Na2Ni2Mo3O12 (space group No. 19), neutral V_O, O-rich limit by ML-r2SCAN+U → formation energy 4.4 eV
KAg5S3 (space group No. 190), neutral V_K, K-rich limit by ML-r2SCAN+rVV10 → formation energy 3.1 eV
BaZnCr2O8 (space group R-3), neutral O vacancy, O-rich by ML-r2SCAN → formation energy 3.4 eV
Ir2TiAl (space group No. 123), neutral V_Al, Al-rich limit by ML-PBEsol → formation energy 2.4 eV
Mo5Cr4 (space group I4/mmm), neutral Mo vacancy, Mo-rich by ML-r2SCAN → formation energy 2.7 eV
Ti2GeO2 (space group Pmmn), neutral O vacancy, O-rich by ML-r2SCAN → formation energy 5.2 eV
NaNi14CoTh16N32 (space group I4), neutral N vacancy, N-rich by ML-r2SCAN → formation energy 0.1 eV
YIrAsO6 (space group No. 163), neutral V_O, O-rich limit by ML-HSE06 → formation energy 3.4 eV
Ca2Ac2S5 (space group No. 164), neutral V_S, S-rich limit by ML-r2SCAN+rVV10 → formation energy 4.8 eV
Zr4TiN4 (space group No. 87), neutral V_N, N-rich limit by ML-r2SCAN → formation energy 3.9 eV
YIr2P2 (space group No. 139), neutral V_Y, Y-rich limit by ML-r2SCAN → formation energy 3.0 eV
VCoAs (space group No. 62), neutral Vac_As, As-rich limit by ML-r2SCAN → formation energy 3.8 eV